Estimated by a model fitted to DFT

diamond (C), 1NN complex of the Ge_C substitutional defect with an extra K atom between lattice sites by ML-estimated HSE06 -> binding energy (positive if they attract) (Ge_C(0) + K_i(+1) → Ge_C–K_i(+1)) -0.18 eV
quartz-type GeO2, S_O-N_i pair by ML-estimated HSE06 -> equilibrium binding energy at the conduction band's bottom 0.59 eV
β-Ga2O3, Be_i interstitial next to interstitial Be by estimated HSE06 -> binding energy when E_F lies at mid-gap -1.09 eV
bulk 2H-MoS2, complex of O replacing a S atom and a Fe_i interstitial by ML-estimated HSE06 -> binding energy when E_F lies at mid-gap 0.13 eV
α-quartz SiO2, Be at an interstitial site directly beside Zr at a site normally held by Si by ML-HSE06 -> complex binding energy, Zr_Si(0) + Be_i(+2) → Zr_Si–Be_i(+2) 0.39 eV
θ-Al2O3, Ba substituting for Al next to substitutional Te on the O sublattice by ML-estimated HSE06 -> complex binding energy for total charge +4 3.09 eV
4H-SiC, Sc atom occupying a C site next to an O_i interstitial by ML-estimated HSE06 -> association energy for Sc_C(+1) + O_i(0) → Sc_C–O_i(+1) 1.99 eV
polar orthorhombic HfO2 (Pca21), single Si atom replacing Hf paired with S substituting for O at nearest-neighbour distance by estimated HSE06 -> energy gain upon S_O(0) + Si_Hf(-2) → S_O–Si_Hf(-2) 0.97 eV
zinc-blende SiGe, P on Ge's site next to interstitial Li, an ordered alloy by estimated HSE06 -> association energy for P_Ge(+1) + Li_i(+1) → P_Ge–Li_i(+2) -0.43 eV
zinc-blende InP, C interstitial immediately neighbouring the Te_P substitutional defect by ML-HSE06 -> binding energy (positive if they attract) (Te_P(+1) + C_i(-1) → Te_P–C_i(0)) 0.5 eV
HfZrO4 (Pc), complex of Ag substituting for Hf and Cu replacing a Hf atom, an ordered alloy by ML-HSE06 -> complex binding energy with E_F at the host's own trapped hole's level 0.74 eV
beta-Si3N4 (P63/m), Sb atom occupying a Si site next to a vacancy on the Si site by ML-predicted HSE06 -> pair binding energy at total charge -1 2.06 eV